crystal  method  remark  per-atom formation energy [eV per atom]
glassy hafnium tantalum germanium oxide (Ta/(Hf+Ta+Ge) = 0.12, Ge/(Hf+Ta+Ge) = 0.06)  ML-r²SCAN+rVV10  a learned potential made the glass  -3.52